Surrogate-model predictions

crystal  case  theory  binding energy associated with Ba_Hf(-1) + Hf_O(+6) → Ba_Hf–Hf_O(+5) [eV]
baddeleyite-type HfO2  Hf on the O sublattice and substitutional Ba on the Hf site side by side  ML-estimated HSE06  3.19